ML estimates for materials that may not exist (not calculations):

Formula & Space group & Functional & Magnitude of the conduction-band spin splitting [meV] \\
\hline
C13H12AlCl3As2 & P-1 & ML-r2SCAN+SOC & 0.0 \\